Machine-learning estimates, not calculations

β-carborundum, Be<sub>Si</sub>-Na<sub>i</sub> associate | ML-predicted DFT-HSE06 (remark: shallow levels aren't counted) | trap depth E<sub>c</sub> − E<sub>t</sub> (0/−) 1.63 eV
ferroelectric orthorhombic hafnium dioxide, Ti<sub>Hf</sub>-W<sub>Hf</sub> associate | ML-predicted DFT-HSE06 (remark: shallow levels aren't counted) | trap depth E<sub>c</sub> − E<sub>t</sub> (5−/6−) 0.3 eV
alpha-gallium(III) nitride, Be<sub>i</sub>-Be<sub>i</sub> associate | ML-estimated DFT-HSE06 (remark: shallow levels aren't counted) | trap depth E<sub>c</sub> − E<sub>t</sub> (4+/2+) 0.67 eV